Estimated by a model fitted to DFT

formula	space group	system	method	remark	result
cubic boron nitride	-	V_N–Ca_B	ML-HSE06	-	binding energy Eb (energy released on pairing) for Ca_B[−] + V_N[0] → (Ca_B–V_N)[−] 3.57 eV
silicon-I	-	Cr_i–S_Si	estimated HSE06	shallow levels aren't counted	charge-state transition level (+/2+) referenced to the VBM 0.1 eV
HfZrO4	Pc	B on Zr's site next to In on Zr's site, an ordered alloy	ML-estimated HSE06	-	binding energy Eb (energy released on pairing) for EF = Ev + Eg/2 0.15 eV
rutile (titanium dioxide)	-	Se_O–Se_O	estimated HSE06	shallow levels aren't counted	charge-state transition level (2+/4+) referenced to the VBM 1.14 eV
A-lanthanum oxide	-	F_i–C_O	surrogate HSE06	-	binding energy Eb (energy released on pairing) for C_O[2+] + F_i[−] → (C_O–F_i)[+] 1.43 eV
hafnon (hafnium silicate)	-	Ge_Si–Al_Hf	surrogate HSE06	-	binding energy Eb (energy released on pairing) for Al_Hf[0] + Ge_Si[0] → (Al_Hf–Ge_Si)[0] 0.34 eV
wurtzite beryllium oxide	-	V_O-mediated F_O diffusion, 1+ charge state	ML-estimated HSE06	-	migration barrier 5.46 eV
4H-silicon carbide	-	V_Si-mediated Lu_Si diffusion, 1- charge state	ML-r²SCAN	-	migration barrier 4.27 eV